Task: estimate the ML model of a learned potential result for amorphous Si18.8Y12.8Ti3.9O64.5.
Answer: density 3.5 g/cm³

Q: What does ML-r2SCAN meta-GGA give for the a-SiO2/a-HfO2 heterostructure with a ternary oxide interlayer of 75 cation% Mo and 25 cation% Al (remark: a learned potential made the glass; this method failed a lab check; the HfO2 is largely crystalline)?
A: The threshold shift is -0.08 V.

Q: What does ML-r²SCAN with HSE06's shift give for amorphous gallium-tin-tellurium-selenium (27 at.% Ga, 8 at.% Sn, 53 at.% Te and 12 at.% Se) (remark: a learned potential made the glass; this method failed a lab check)?
A: The estimated Tauc gap is 0.7 eV.

Q: What does ML-HSE06 hybrid DFT give for a tin atom occupying a gallium lattice site in chalcopyrite silver gallium telluride (remark: further charges may be stable)?
A: The transition level above valence band (+1/0) is 1.0 eV.

Task: estimate the ML-HSE06 hybrid DFT result for CaPbAlNbO6 in R3, rhombohedral.
Answer: energy of formation -2.6 eV per atom

Q: What does ML-r²SCAN and HSE06 give for BaHf(BO3)2 in R-3, rhombohedral?
A: The electronic permittivity is 3.0.

Task: estimate the ML-HSE06 hybrid DFT result for MoN4 in C2/c, monoclinic.
Answer: estimated band gap 0.0 eV

Q: What does ML-r2SCAN meta-GGA give for amorphous Si13.1Y12.3Al12O62.6 (remark: a learned potential made the glass)?
A: The formation energy is -3.3 eV/atom.

Task: estimate the ML-r2SCAN meta-GGA result for a dilute Ru solute in In in I41/amd.
Answer: heat of solution from its element 1.2 eV

Q: What does ML-HSE06 hybrid DFT give for Te6O11Br2 in Cmcm, orthorhombic?
A: The static permittivity is 35.

Q: What does ML-r²SCAN with HSE06 band edges give for interstitial P in Si2NiP2O10 in P42/mmc (in the growth that favours it most) (remark: further charges may be stable)?
A: The formation energy with Fermi level in mid gap is 6.9 eV.

Q: What does ML-r2SCAN meta-GGA give for Ra6Cd7F26 in Immm, orthorhombic?
A: The static permittivity is 11.

Task: estimate the ML-r²SCAN with HSE06 band edges result for Li on Zn's site in ZnSnO3 in R-3 (in the growth that favours it most) (remark: further charges may be stable).
Answer: formation energy with Fermi level in mid gap 1.3 eV

Q: What does ML-r2SCAN meta-GGA give for MgSb in P4_2/mnm, tetragonal (calculated at 300 K)?
A: The isotopically pure lattice thermal conductivity is 5 W/(m K).

Q: What does an ML model of the study of adsorption in HSE06+D4 (starting from r²SCAN's structures) give for the (001) surface of YCu3O4 in I4/mmm?
A: The adsorption energy of H by HSE06+D4 is -0.9 eV.

Task: estimate the ML-HSE06 hybrid DFT result for Tl2Fe(H2P2O7)2·2H2O in P-1, triclinic.
Answer: electronic permittivity 2.6